Estimates for ideal, clean interfaces

We ran estimated r2SCAN+rVV10 on P6_3/mmc Sr (0001) on P6_3/mmc Tm (10-11) and found that its separation work is 1.41 J m⁻².

We ran estimated r2SCAN+rVV10 on I41md NbP(101) on P4/mmm NbRu(101) and found that its separation work is 4.12 J m⁻².

When Tl(0001) on VC(001) (rock salt structure) is calculated with estimated r2SCAN+rVV10 (remark: this method has passed no lab check, and failed one on pairs that react), the ideal work of separation (W_sep) is 1.04 J m⁻².

We ran estimated r2SCAN+rVV10 on Os(0001) on Ni2Si(101) (Co2Si structure) (remark: this method has passed no lab check, and failed one on pairs that react) and found that its ideal work of separation (W_sep) is 4.79 J m⁻².

When Ni(001) on PbO(001) (litharge structure) is calculated with estimated r2SCAN+rVV10 (remark: this method failed a lab check: a work of adhesion's change between two substrates), the ideal work of separation (W_sep) is 1.21 J m⁻².

When Fm-3m Cu (100) on Pm-3m CsCl (100) is calculated with estimated r2SCAN+rVV10 (remark: this method failed a lab check: work of separation), the separation work is 0.54 J m⁻².

We ran estimated r2SCAN+rVV10 on Pm-3m NdB6(111) on P-3m1 Mg3Nb6O11(0001) (remark: this method failed a lab check: work of separation) and found that its separation work is 1.47 J m⁻².

When P-3m1 Ag2BaS2 (0001) on R-3m Th3N4 (0001) is calculated with estimated r2SCAN+rVV10, the separation work is 0.91 J m⁻².

We ran estimated r2SCAN+rVV10 on I4/m Ti5Se4(110) on Fm-3m CaSe(100) (remark: this method failed a lab check: work of separation) and found that its separation work is 0.46 J m⁻².

When C2 BaTi2O5 (10-1) on P-4m2 Ga2AsP (100) [zincblende (110)] is calculated with estimated r2SCAN+rVV10, the separation work is 1.04 J m⁻².

We ran estimated r2SCAN+rVV10 on Pna21 ZnGeN2(100) on P-3m1 La2O2S(01-11) and found that its separation work is 1.49 J m⁻².

We ran estimated r2SCAN+rVV10 on I4_1md NbP (001) on Pnma Ca2Si (100) (remark: this method failed a lab check: work of separation) and found that its separation work is 1.96 J m⁻².

We ran estimated r2SCAN+rVV10 on Pm-3m LaZn (110) on Pm-3m FeCo (110) and found that its separation work is 3.11 J m⁻².

When Cmcm TaB (010) on Pbca ZnAs (100) is calculated with estimated r2SCAN+rVV10 (remark: this method failed a lab check: work of separation), the separation work is 3.03 J m⁻².

We ran estimated r2SCAN+rVV10 on Pm-3m PrHg(110) on Pnma IrGe(001) and found that its separation work is 2.63 J m⁻².

We ran estimated r2SCAN+rVV10 on Im-3m W (111) on Pm-3m ErMg (100) and found that its separation work is 3.66 J m⁻².